Properties predicted by machine learning (not first-principles results)

| Crystal | Symmetry | System | Method | Remark | Result |
|---|---|---|---|---|---|
| La3CuCo | Immm | - | ML-DFT (r2SCAN) | - | colour parameter L* 81.2 |
| Rb2KAg2Br7 | I4/mmm | - | ML-r²SCAN+rVV10 | - | ε_2 at 2 eV excluding the intraband (Drude) term 0.92 |
| RbOsO3N | Pnma | - | ML-DFT (r2SCAN) | - | cohesion energy calculated with SO coupling 4.76 eV atom⁻¹ |
| Ir2PtZn6 | P6/mmm | - | ML-DFT (r2SCAN) | - | volume-normalized absorption cross section of a small nanosphere in water (400–700 nm) 20.6 μm²/μm³ |
| V2MnCu3 | Cmmm | - | ML-DFT (r2SCAN) | - | minimum unscreened plasma energy over polarizations 3.12 eV |
| B6ClN3 | C2/m | - | ML-DFT (r2SCAN) | - | crystallographic density D_x 1.93 g/cm3 |
| LaYTa2 | P4/mmm | - | ML-DFT (r2SCAN) | - | ħω of the lowest plasmon 13.5 eV |
| Ti4CoSc | P4/mmm | - | ML-DFT (r2SCAN) | - | electronic density of states at the Fermi level N(E_F) 0.86 per eV per atom |
| ScRhGe5 | P4/mmm | - | ML-DFT (r2SCAN) | - | T_D 264 K |
| TiVTa2 | P4/mmm | - | ML-DFT (r2SCAN) | - | paramagnetic Curie–Weiss temperature 94 K |
| Zr3GaCoSn4Ru8 | P3m1 | - | ML-DFT (r2SCAN) | - | root-mean-square Fermi velocity 2.94 ×10⁵ m/s |
| Mg2PdAu | P4/mmm | - | ML-DFT (r2SCAN) | - | Q_LSP (−ε′/ε″) at 633 nm 1.70 |
| Cr2Si | I4/mcm | - | ML-DFT (r2SCAN) | - | imaginary dielectric function ε_2(633 nm) 23.7 |
| RhAuNi2 | R3m | - | ML-DFT (r2SCAN) | - | current spin polarisation P 29 % |
| Ac2PdO4 | C2/m | - | ML-r²SCAN shifted to the HSE06 gap | - | static refractive index n(0) 2.21 |
| BaZnSbF | P4/nmm | interstitial Co | ML-r²SCAN+rVV10, against HSE06's band edges | - | deepest defect energy level (above the VBM or below the CBM, whichever is closer) 0.161 eV |
| Zr2Ru5InBe2 | P4/mbm | - | ML-DFT (r2SCAN) | - | imaginary dielectric function ε_2(633 nm) 14.9 |
| La3AgSn3 | C2/m | - | ML-DFT (r2SCAN) | - | modulus of elasticity 83 GPa |
| Co2WAl | P4/mmm | - | ML-DFT (r2SCAN) | - | elastic stiffness constant C13 145 GPa |
| TaIr2Zn | Pmmm | - | ML-DFT (r2SCAN) | - | volume-normalized absorption cross section of a small nanosphere in water (700–1350 nm) 4.85 μm²/μm³ |
| Al3CrO6 | R-3 | - | ML-r²SCAN+U | - | predicted hydrostatic deformation potential of the gap (dE_g/dlnV) -3.30 eV |
| Li5TiP3 | C2/c | - | ML-hybrid DFT (HSE06) | - | crystallographic density D_x 1.93 g/cm3 |
| Mo(110) bonded to MoSi2(001) | - | - | ML-r²SCAN+rVV10 | this method failed a lab check | work of adhesion W_ad (at most 2γ_metal) 4.80 J/m2 |
| Ga2Hf5N3 | R-3m | - | ML-DFT (r2SCAN) | - | reflectivity (650 nm) 57.4 % |
| tetragonal Sn(110) deposited on V3Se(110) [I-42m] | - | - | ML-r²SCAN+rVV10 | - | work function difference (Sn minus V3Se) 0.93 eV |
| Sr2AlIn4GaB2Ir5 | P4/mbm | neutral V_Ir, Ir-rich limit | ML-DFT (r2SCAN) | - | unrelaxed formation energy E_f 2.28 eV |
| ZrAuAl | F-43m | at 300 K | ML-DFT (r2SCAN) | - | κ_lat 19.9 W m-1 K-1 |
| SrVMnP2 | I-4m2 | - | ML-DFT (r2SCAN) | - | visible transmittance T_vis at a film thickness of 10 nm 39.5 % |
| EuRu2Ge2 | I4/mmm | - | ML-DFT (r2SCAN) | - | cohesion energy calculated with SO coupling 5.01 eV atom⁻¹ |
| PbOsCl6 | C2/m | - | ML-r²SCAN+rVV10 | - | VB1–VB2 splitting in the spin channel of the VBM 0.413 eV |
| CsUCl6 | R-3 | - | ML-r²SCAN+U | - | effective mass of electrons in the (001) plane 10.5 mₑ |
| GaAs/In0.125Al0.25Ga0.625As heterojunction, coherently strained to (110)-oriented Zn0.4375Mg0.5625S | - | - | ML-HSE06+SOC | - | predicted bandgap of GaAs 1.36 eV |